Estimates, from a fitted model

# ML-estimated lattice constant c [Å]; ML-estimated Debye temperature [K]; ML-estimated thermal conductivity [W m⁻¹ K⁻¹]; ML-estimated Young's modulus [GPa]
Y9Re5O5 (P4/n): 5.81, 282, 2.62, 136
Li1.3Fe0.7OHSe (P4/nmm): 10.37, 303, 2.26, 51
Mg5Er2ZrTl2O13 (P63/mmc): 15.41, 440, 2.60, 173
Gd2NCl (R-3m): 19.47, 285, 8.0, 115
ZnCl2O10 (P42mc): 8.84, 224, 1.80, 20.9
Na3NdBi2 (P-3m1): 7.91, 196, 1.43, 47.9
Sr2P2Fe3O2 (I4/mmm): 14.06, 363, 3.84, 145
Y3N2 (P-3m1): 18.91, 404, 25.7, 142